Estimated by a model fitted to DFT

PbTiO$_{3}$(100) [Pm$\bar{3}$m] on an InGaN$_{2}$(010) [Pmc2$_{1}$] [wurtzite (10-10)] substrate by surrogate r2SCAN+rVV10 → work of separation 1.49 J/m²
Co$_{2}$MnSn(111) [Fm$\bar{3}$m] on a WN(0001) [P$\bar{6}$m2] substrate by surrogate r2SCAN+rVV10 → work of separation 5.77 J/m²